La2TeO (P63/mmc) was studied in ML-r²SCAN+rVV10, where its formation energy from the elements equals -2.43 eV/atom. a Sb (0001) coating on Sr-terminated orthorhombic perovskite-type SrSnO3 (010) was studied in ML-r²SCAN+rVV10 with HSE06 band edges, where its n-type Schottky barrier height equals 1.47 eV. Within ML-r2SCAN, intermetallic LiTaCo2Bi2 (I-42d) is found to have a bulk modulus B of 121 GPa. Ti2Al2Zn15CuAg8 (P21) was studied in ML-r2SCAN, where its bulk modulus B equals 104 GPa. Within ML-r²SCAN+rVV10, CuAlGeTe4 (Pc) is found to have a bulk modulus B of 37.7 GPa. monolayer α-In2Se3 (tetrahedral In down) on Pd(100) was studied in ML-r²SCAN+rVV10, where its work per unit area to rigidly separate the interface equals 1.85 J/m^2. amorphous Ga72Zn10Ti9In9 oxide was studied in ML-r²SCAN+rVV10 (remark: a learned potential made the glass), where its Young's modulus equals 112 GPa. InGaAs (18.75% In)/InAlAs (50% In) grown on InP(001) was studied in ML-HSE06 + SOC (remark: this method failed a lab check), where its band offset CBM(In0.5Al0.5As) − CBM(In0.1875Ga0.8125As) equals 0.43 eV. Antisite As on the In sublattice in indium aluminum arsenide (InAl2As3) (Cc) was studied in ML-r²SCAN+rVV10 with HSE06 band edges (remark: further charges may be stable), where its (+1/0) charge transition level above the VBM equals 0.89 eV. Within ML-r2SCAN, titanium niobium nitride (TiNb4N14) (Cmmm) is found to have a bulk modulus B of 155 GPa. In0.5Ga0.5As/Al0.1875Ga0.8125As0.9375Sb0.0625 on AlAs0.875P0.125(001) was studied in ML-HSE06 + SOC (remark: this method failed a lab check), where its band offset CBM(Al0.1875Ga0.8125As0.9375Sb0.0625) − CBM(In0.5Ga0.5As) equals 0.46 eV. manganese aluminum niobium oxide (MnAlNbO6) (P42nm) was studied in ML-HSE06, where its predicted E_g equals 2.52 eV.